Estimates, from a fitted model

For each compound: ML-estimated Debye temperature [K]; ML-estimated highest Γ-point phonon frequency [cm⁻¹]
Im-3m Nb2.62Ge1.38 | 423 306
Ba₀.₈₂La₀.₁₈PPd₃ | 218 310
Al1 C1 Na1 Zr3 | 360 564
Ti₃Ge₁.₆SiC₀.₄ | 547 542
Ge6 Ho1 Nb6 | 434 325
HfNb₀.₈Ta₀.₂Ti (Im3̄m, no. 229) | 185 254
Rh2 Zr1 | 330 272
Ce0.88Ta0.12 | 136 173